Output of a DFT surrogate:

[ML-r2SCAN] Li in the Ag matrix (T = 400 K): grain boundary segregation free energy = -0.10 eV